All values below are estimates from a machine-learned model of what the named method would give, not calculations or measurements. Some random noise has been added.

The predicted neutral complex binding energy for the molybdenum adatom directly beside the nickel-on-Te substitution in 1L MoTe2, using ML-hybrid DFT (HSE06), is about 1.19 eV.
In the ML-hybrid DFT (HSE06) description of As on Si's site next to P on O's site in α-quartz SiO2 (P3221), the pairing energy (neutral defects, positive means attraction) is 4.9 eV.
Next is a defect pair in 1L MoS2 with a single vanadium atom replacing Mo next to an added cobalt atom on top of the layer, where ML-hybrid DFT (HSE06) puts the neutral-pair binding energy (positive when the pair is more stable than its separate neutral parts) at about 1.6 eV.
The binding energy (positive if they attract) (between neutral defects) for an In dopant on a B site complexed with a Zr dopant on a B site (In_B–Zr_B) in boron nitride (F-43m), according to ML-hybrid DFT (HSE06), is 0.4 eV.
The ML-hybrid DFT (HSE06) result for the binding energy (positive if they attract) (between neutral defects) of a Ca_Ce-Moᵢ pair in fluorite CeO₂ is about 3.7 eV.
The ML-hybrid DFT (HSE06) pair binding energy (neutral pair from neutral constituents, positive means attraction) for interstitial Li next to interstitial Ni in C (Fd-3m) is 3.1 eV.
Our ML-hybrid DFT (HSE06) estimate of the Eb (neutral pair from neutral constituents, > 0 is attractive) for Cr on the Ti site next to an interstitial vanadium atom in tetragonal strontium titanium trioxide (I4/mcm) is 4.4 eV.
Modelling a defect pair of a Sb-for-O substitution and a P-for-Zn substitution (Sb_O–P_Zn) in wurtzite ZnO (P63mc, no. 186) with ML-hybrid DFT (HSE06), one finds that the pair binding energy (isolated defects minus complex) for neutral defects is 1.8 eV.
Estimated binding energy (positive if they attract) (between neutral defects) for the Mg_Al-B_i complex in θ-aluminum oxide (ML-hybrid DFT (HSE06)): 6.4 eV.
The ML-hybrid DFT (HSE06) number for the complex binding energy for neutral pair from neutral constituents (energy released on pairing) of interstitial Cl next to interstitial S in ZnTe (F-43m) is 1.65 eV.
Note that the ML-hybrid DFT (HSE06) E_bind (positive means attraction) for neutral pair from neutral constituents for the (Ca(Ga)–Coᵢ) defect complex in beta-Ga₂O₃ is about 4.0 eV.
